Surrogate-model predictions

We ran surrogate r²SCAN+rVV10 on YPt<sub>2</sub> (111) grown on TaSi<sub>2</sub> (0001) and found that its ideal work of separation is 3.95 J m-2. When Mg (0001) grown on body-centered cubic W (100) is calculated with surrogate r²SCAN+rVV10, the ideal work of separation is 2.93 J m-2. We ran surrogate r²SCAN+rVV10 on Lu<sub>2</sub>O<sub>3</sub> (100) grown on Cs<sub>2</sub>ZrCl<sub>6</sub> (100) and found that its ideal work of separation is 0.65 J m-2. When Pbcm CaNb2O4(100) on Pbca PdSe2(001) is calculated with surrogate r²SCAN+rVV10, the ideal work of separation is 1.24 J m-2. We ran surrogate r²SCAN+rVV10 on AgMg (110) on Y-terminated YB<sub>2</sub> (11−21) (aluminium diboride structure) (remark: this method has passed no lab check, and failed one on pairs that react) and found that its ideal work of separation is 1.54 J m-2. We ran surrogate r²SCAN+rVV10 on Mg (0001) grown on TiRe (111) and found that its ideal work of separation is 2.76 J m-2. When Pmmn RuB2(110) on Pm-3m ScPt3(110) is calculated with surrogate r²SCAN+rVV10, the ideal work of separation is 4.45 J m-2. When Pm-3m VRh3(100) on Pnma MoO3(100) is calculated with surrogate r²SCAN+rVV10 (remark: this method failed a lab check: work of separation), the ideal work of separation is 2.33 J m-2. We ran surrogate r²SCAN+rVV10 on Sc (0001) on YSi (111) (CrB structure) (remark: this method has passed no lab check, and failed one on pairs that react) and found that its ideal work of separation is 2.45 J m-2. When PbI<sub>2</sub> (0001) grown on AgLaOS (001) is calculated with surrogate r²SCAN+rVV10, the ideal work of separation is 0.45 J m-2. When LaTe (100) grown on CoPt (101) is calculated with surrogate r²SCAN+rVV10, the ideal work of separation is 2.35 J m-2. When P63/mmc Er(0001) on Pm-3m LaPb3(111) is calculated with surrogate r²SCAN+rVV10, the ideal work of separation is 2.1 J m-2. We ran surrogate r²SCAN+rVV10 on SnO (001) grown on Ca<sub>4</sub>Sb<sub>2</sub>O (001) and found that its ideal work of separation is 0.36 J m-2. We ran surrogate r²SCAN+rVV10 on Bi<sub>4</sub>O<sub>7</sub> (010) grown on Rb<sub>2</sub>Se<sub>3</sub> (110) and found that its ideal work of separation is 0.66 J m-2. When LuMg (110) grown on RbNdO<sub>2</sub> (0001) is calculated with surrogate r²SCAN+rVV10 (remark: this method failed a lab check: work of separation), the ideal work of separation is 0.26 J m-2. When RuAl<sub>2</sub> (101) grown on SrCaSi (001) is calculated with surrogate r²SCAN+rVV10, the ideal work of separation is 1.77 J m-2. We ran surrogate r²SCAN+rVV10 on TeO<sub>2</sub> (101) grown on SrMg<sub>2</sub>Sb<sub>2</sub> (10-11) and found that its ideal work of separation is 0.92 J m-2. We ran surrogate r²SCAN+rVV10 on R-3m Sr2NI(0001) on Ibam Ba2ZnAs2(010) and found that its ideal work of separation is 0.31 J m-2. We ran surrogate r²SCAN+rVV10 on P4/mcc NbTe4(100) on Fm-3m CaO(100) (remark: this method failed a lab check: work of separation) and found that its ideal work of separation is 0.43 J m-2. When ScRh<sub>3</sub> (111) grown on PtAl (110) is calculated with surrogate r²SCAN+rVV10, the ideal work of separation is 3.64 J m-2. We ran surrogate r²SCAN+rVV10 on NbGe<sub>2</sub> (10-10) grown on Fe<sub>2</sub>B (101) and found that its ideal work of separation is 3.43 J m-2. We ran surrogate r²SCAN+rVV10 on HoTe (100) grown on CaSe (100) (remark: this method failed a lab check: work of separation) and found that its ideal work of separation is 0.91 J m-2. When I41/amd TiO2(112) on I41/a CaMoO4(001) is calculated with surrogate r²SCAN+rVV10, the ideal work of separation is 1.61 J m-2. When MgBe<sub>2</sub>N<sub>2</sub> (10-11) grown on AlP (100) is calculated with surrogate r²SCAN+rVV10, the ideal work of separation is 1.12 J m-2.